Values estimated by a neural network

We ran ML-HSE06+SOC on the InAlAs (43.75% In)/InAlAs (31.25% In) interface grown on InP(001) (remark: this method failed a lab check) and found that its electron barrier from the first layer into the second is 0.19 eV.

When the AlAsP (37.5% P)/InAlP (31.25% In) interface grown on Si0.75Ge0.25(001) is calculated with ML-HSE06+SOC (remark: this method failed a lab check), the electron barrier from the first layer into the second is 0.06 eV.

We ran ML-HSE06+SOC on the In0.375Ga0.625As0.875Sb0.125/InGaAs (56.25% In) interface grown on GaSb(001) (remark: this method failed a lab check) and found that its electron barrier from the first layer into the second is -0.01 eV.

When MgS/Zn0.8125Cd0.1875Se on Zn0.8125Cd0.1875Se(001) is calculated with ML-HSE06+SOC (remark: this method failed a lab check), the electron barrier from the first layer into the second is -0.82 eV.

When the In0.3125Al0.3125Ga0.375N/InAlN (6.25% In) interface grown on ZnO(0001) is calculated with ML-HSE06+SOC (remark: this method failed a lab check), the electron barrier from the first layer into the second is 1.42 eV.

We ran ML-HSE06+SOC on GaAs0.0625Sb0.9375/In0.9375Al0.0625As on InAs(110) (remark: this method failed a lab check) and found that its electron barrier from the first layer into the second is -0.78 eV.

When the In0.125Al0.875As0.9375P0.0625/AlAs interface grown on In0.482Al0.518As(110) is calculated with ML-HSE06+SOC (remark: this method failed a lab check), the electron barrier from the first layer into the second is -0.04 eV.

We ran ML-HSE06+SOC on the HgMgS (6.25% Hg)/ZnSTe (50% Te) interface grown on Si(001) (remark: this method failed a lab check) and found that its electron barrier from the first layer into the second is 0.28 eV.

When Zn0.875Cd0.125Se/ZnS0.125Se0.875 on Zn0.875Cd0.125Se(001) is calculated with ML-HSE06+SOC (remark: this method failed a lab check), the electron barrier from the first layer into the second is 0.14 eV.

When In0.5Ga0.5P/GaAs0.8125P0.1875 on AlAs0.875P0.125(001) is calculated with ML-HSE06+SOC (remark: this method failed a lab check), the electron barrier from the first layer into the second is -0.07 eV.

When the GaN/In0.125Al0.3125Ga0.5625N interface grown on AlN(0001) is calculated with ML-HSE06+SOC (remark: this method failed a lab check), the electron barrier from the first layer into the second is -0.08 eV.

We ran ML-HSE06+SOC on the In0.375Al0.5625Ga0.0625As0.25Sb0.75/InAsP (37.5% P) interface grown on InP(001) (remark: this method failed a lab check) and found that its electron barrier from the first layer into the second is -0.91 eV.

We ran ML-HSE06+SOC on the SiGe (15.625% Ge)/Al0.5625Ga0.4375As0.4375P0.5625 interface grown on In0.275Al0.725As(110) (remark: this method failed a lab check) and found that its electron barrier from the first layer into the second is 0.51 eV.

When AlSb/In0.4375Al0.5Ga0.0625As0.75Sb0.25 on In0.3125Al0.6875Sb(001) is calculated with ML-HSE06+SOC (remark: this method failed a lab check), the electron barrier from the first layer into the second is -0.81 eV.

When the In0.25Al0.625Ga0.125Sb/Al0.625Ga0.375As0.1875Sb0.8125 interface grown on GaSb(001) is calculated with ML-HSE06+SOC (remark: this method failed a lab check), the electron barrier from the first layer into the second is -0.08 eV.

When the GaAsSb (31.25% Sb)/HgCdS (56.25% Hg) interface grown on In0.625Ga0.375As0.375P0.625(001) is calculated with ML-HSE06+SOC (remark: this method failed a lab check), the electron barrier from the first layer into the second is -0.88 eV.

When the InP/AlGaSb (56.25% Al) interface grown on In0.375Al0.625As(001) is calculated with ML-HSE06+SOC (remark: this method failed a lab check), the electron barrier from the first layer into the second is 0.51 eV.

We ran ML-HSE06+SOC on the CdMgS (18.75% Cd)/InAsP (68.75% P) interface grown on GaAs(110) (remark: this method failed a lab check) and found that its electron barrier from the first layer into the second is -0.61 eV.

We ran ML-HSE06+SOC on the InAsP (50% P)/AlGaAs (75% Al) interface grown on In0.5625Al0.4375As0.3125P0.6875(001) (remark: this method failed a lab check) and found that its electron barrier from the first layer into the second is 0.66 eV.

We ran ML-HSE06+SOC on the AlSb/InAsSb (25% Sb) interface grown on GaSb(001) (remark: this method failed a lab check) and found that its electron barrier from the first layer into the second is -1.34 eV.

We ran ML-HSE06+SOC on AlAs0.0625P0.375Sb0.5625/InP on InP(001) (remark: this method failed a lab check) and found that its electron barrier from the first layer into the second is -0.44 eV.

When the AlP/ZnMgSe (87.5% Zn) interface grown on Al0.8125Ga0.1875P(001) is calculated with ML-HSE06+SOC (remark: this method failed a lab check), the electron barrier from the first layer into the second is 0.32 eV.

When the GaAs/Al0.625Ga0.375As0.5625P0.4375 interface grown on InP(001) is calculated with ML-HSE06+SOC (remark: this method failed a lab check), the electron barrier from the first layer into the second is 0.29 eV.

We ran ML-HSE06+SOC on the Si0.40625Ge0.53125Sn0.0625/Ge interface grown on GaAs(110) (remark: this method failed a lab check) and found that its electron barrier from the first layer into the second is 0.08 eV.

When Mg0.125Cd0.125Zn0.75O/Al0.5Ga0.5N on InN(10−10) is calculated with ML-HSE06+SOC (remark: this method failed a lab check), the electron barrier from the first layer into the second is 0.59 eV.

When Zn0.3125Cd0.6875Se/AlAs0.1875Sb0.8125 on InP(001) is calculated with ML-HSE06+SOC (remark: this method failed a lab check), the electron barrier from the first layer into the second is 0.91 eV.

We ran ML-HSE06+SOC on GaN/In0.0625Al0.6875Ga0.25N on GaN(10−10) (remark: this method failed a lab check) and found that its electron barrier from the first layer into the second is 0.49 eV.

When the SiGe (37.5% Ge)/SiGe (87.5% Ge) interface grown on Si0.03Ge0.97(110) is calculated with ML-HSE06+SOC (remark: this method failed a lab check), the electron barrier from the first layer into the second is 0.22 eV.

We ran ML-HSE06+SOC on the AlAsSb (12.5% Sb)/In0.5Al0.4375Ga0.0625As interface grown on GaAs(001) (remark: this method failed a lab check) and found that its electron barrier from the first layer into the second is -0.04 eV.

When GaAs0.0625P0.9375/In0.0625Al0.9375P on GaAs(110) is calculated with ML-HSE06+SOC (remark: this method failed a lab check), the electron barrier from the first layer into the second is -0.26 eV.

We ran ML-HSE06+SOC on the InAlAs (75% In)/AlAsSb (87.5% Sb) interface grown on InP(110) (remark: this method failed a lab check) and found that its electron barrier from the first layer into the second is 0.54 eV.

When the GaAsSb (75% Sb)/AlGaSb (68.75% Al) interface grown on InP(001) is calculated with ML-HSE06+SOC (remark: this method failed a lab check), the electron barrier from the first layer into the second is 0.21 eV.